Estimates, from a fitted model

Columns: ML-estimated cell parameter a [ångströms]; ML-estimated point of fusion [K]; ML-estimated bulk modulus [GPa]; ML-estimated formation enthalpy [eV/atom]
Ni4SmSe (P6/mmm, No. 191) = 5.18 1578 128 -0.56
Si0.05Ge0.95F4 (I-43m, No. 217) = 7.6 303 10.6 -2.56
TbBe13 (Fm-3c, No. 226) = 9.8 1930 117 -0.18
NdMn4.5Ni1.5Ge6 (P6/mmm, No. 191) = 5.06 1370 118 -0.39
LaGeZn2 (P6222, No. 180) = 5.15 1382 73 -0.56
MgNa3F5 (P4/ncc, No. 130) = 7.0 1150 51 -3.32
CeNiPO (P4/nmm) = 3.99 1827 117 -2.13
Ga2N3 (P4/mbm, No. 127) = 7.5 1506 167 -0.31
SmGe2Pd2 (I4/mmm, No. 139) = 4.27 1673 116 -0.84
Ni0.74Co0.26Cu0.01As0.98SeS0.01 (Pa-3, No. 205) = 6.4 1141 101 -0.35
Co7Ca3B2 (R-3m, No. 166) = 5.17 1359 115 -0.21
In16Pd7Hf6 (Fm-3m, No. 225) = 9.3 1324 110 -0.52
CuPrSiAs2 (P-3m1, No. 164) = 4.29 1486 82 -0.75
Mg2BaAs2 (P-3m1, No. 164) = 4.52 1756 44.8 -1.09
Ru6Ag3Nd14O36 (R-3c, No. 167) = 8.5 1846 144 -2.66
AlBe2CaO3F3 (P63, No. 173) = 8.3 1632 118 -3.61
P10In7I (P-31m) = 8.9 1172 58 -0.30
TmTiNO2 (P63/mcm) = 4.93 2158 194 -2.97
Ca3.39Pr0.61Bi3 (I-43d, No. 220) = 9.8 1667 41.2 -1.00
CuAlCa2 (Fm-3m, No. 225) = 7.5 932 39.5 -0.22
TmSi2Mo2C (P4/mmm, No. 123) = 4.28 2078 173 -0.52
Nb2SB0.83C0.17 (P63/mmc, No. 194) = 3.50 2325 206 -0.95
VNaCs2F6 (Fm-3m, No. 225) = 8.6 1131 38.6 -3.20
SnPr3O (Pm-3m, No. 221) = 4.91 1812 77 -1.69
CeSbGe (P-62m, No. 189) = 5.85 1568 70 -0.89
Mn4Sr3Ge4 (I-43m, No. 217) = 4.94 1416 58 -0.45
Hg2AgHf (F-43m, No. 216) = 6.8 1167 106 -0.17
CoOCl (R-3m) = 3.84 987 38.9 -1.02
Mn3Cu0.91Pd0.09N0.91 (Pm-3m) = 3.91 1355 125 -0.25
ReAlDy (P63/mmc, No. 194) = 6.4 1875 128 -0.41
Rb1.7Cs0.3NiF6 (Fm-3m, No. 225) = 9.0 741 18.3 -2.32
NaLa0.08Yb0.18Gd0.72Er0.02F4 (P-6, No. 174) = 6.8 1202 74 -3.98